Surrogate-model predictions for real and hypothetical materials (not first-principles results).

Formula	Theory	Remark	Result
melt-quenched amorphous SiAlScON (18.9 at.% Si, 14.5 at.% Al, 3.7 at.% Sc, 58.5 at.% O and 4.4 at.% N)	ML-HSE06	a learned potential made the glass	predicted Eg including tail states 4.91 eV
melt-quenched amorphous Te-As (33 at.% As, balance Te)	ML-r²SCAN+D3	a learned potential made the glass	predicted band gap Eg excluding band-tail states 0.94 eV
melt-quenched amorphous SiSrON (32 at.% Si, 4 at.% Sr, 56.4 at.% O and 7.7 at.% N)	ML-HSE06	a learned potential made the glass	predicted Eg including tail states 4.75 eV
amorphous As13Ge10Sb11S54Se12	ML-r²SCAN+D3	a learned potential made the glass	predicted band gap Eg excluding band-tail states 2.05 eV